Surrogate-model predictions

{"compound": "4H-SiC", "system": "interstitial F beside a S atom occupying a Si site", "method": "estimated HSE06", "binding energy (positive if they attract) (Fermi level at the valence band's top) [eV]": -0.44}
{"compound": "β-Ga2O3", "system": "In_Ga substitution paired with a Fe_i interstitial", "method": "ML-HSE06", "remark": "shallow levels aren't counted", "E_C − ε(+2/+1) [eV]": 2.15}
{"compound": "zinc-blende BN", "system": "substitutional Ca on the B site in the first coordination shell of substitutional As on the N site", "method": "estimated HSE06", "remark": "shallow levels aren't counted", "transition level above valence band (0/-1) [eV]": 2.64}
{"compound": "monoclinic ZrO2", "system": "Si on O's site next to Sr on Zr's site", "method": "estimated HSE06", "remark": "shallow levels aren't counted", "E(+4/+2) − E_VBM [eV]": 2.66}
{"compound": "silicon", "system": "nearest-neighbor pair of S substituting for Si and Cl replacing a Si atom", "method": "ML-HSE06", "remark": "shallow levels aren't counted", "ε(+2/+1) referenced to the valence band edge [eV]": 0.56}
{"compound": "bixbyite In2O3", "space_group": "Ia-3", "system": "hafnium substituting for indium paired with substitutional lutetium on the indium sublattice", "method": "ML-HSE06", "charge-conserving binding energy for Hf_In(+1) + Lu_In(0) → Hf_In–Lu_In(+1) [eV]": 0.06}
{"compound": "monoclinic HfO2", "space_group": "P21/c", "system": "Cu_Hf-V_Hf pair", "method": "ML-predicted HSE06", "remark": "shallow levels aren't counted", "transition level for -2/-3 relative to the VBM [eV]": 2.21}
{"compound": "wurtzite ZnO", "space_group": "P63mc", "system": "Zn monovacancy and I occupying one O site side by side", "method": "estimated HSE06", "binding energy (positive if they attract) (I_O(+1) + v_Zn(0) → I_O–v_Zn(+1)) [eV]": 3.47}
{"compound": "sapphire (Al2O3)", "system": "nearest-neighbor pair of an yttrium atom occupying an aluminum site and silver in place of one aluminum atom", "method": "surrogate HSE06", "energy gain upon Ag_Al(+1) + Y_Al(+1) → Ag_Al–Y_Al(+2) [eV]": 0.22}
{"compound": "BeO", "space_group": "P63mc", "system": "+3 state of the interstitial La atom, wurtzite", "method": "ML-predicted r2SCAN", "diffusion barrier [eV]": 2.59}
{"compound": "wurtzite GaN", "system": "substitutional Y on the Ga sublattice paired with an extra, interstitial F atom", "method": "surrogate HSE06", "pair binding energy (Y_Ga(0) + F_i(-1) → Y_Ga–F_i(-1)) [eV]": 0.76}
{"compound": "zinc-blende GaP", "system": "Be on Ga's site next to Na on Ga's site", "method": "ML-HSE06", "remark": "shallow levels aren't counted", "transition level above valence band (-1/-2) [eV]": 0.61}